glassy tin indium gallium oxide (In/(Sn+In+Ga) = 0.26, Ga/(Sn+In+Ga) = 0.25) | ML-r2SCAN+rVV10 (remark: a learned potential made the glass) | gravimetric density: 6.42 g/cc
amorphous Ni70Te20B10 | ML-r2SCAN meta-GGA (remark: a learned potential made the glass) | gravimetric density: 8.22 g/cc
amorphous Sb3Te75Se22 | ML-r2SCAN+rVV10 (remark: a learned potential made the glass) | gravimetric density: 5.53 g/cc
amorphous Hf69Fe25Si6 oxide | ML-r2SCAN+rVV10 (remark: a learned potential made the glass) | gravimetric density: 8.22 g/cc
glassy Sn0.89Si0.06In0.05Ox | ML-r2SCAN+rVV10 (remark: a learned potential made the glass) | gravimetric density: 6.34 g/cc
glassy S0.68As0.32 | ML-r2SCAN+rVV10 (remark: a learned potential made the glass) | gravimetric density: 2.86 g/cc
amorphous Te54Nb19Ti18Co9 oxide | ML-r2SCAN+rVV10 (remark: a learned potential made the glass) | gravimetric density: 5.04 g/cc
glassy Si0.63Hf0.2B0.17O1.92 | ML-r2SCAN+rVV10 (remark: a learned potential made the glass) | gravimetric density: 3.40 g/cc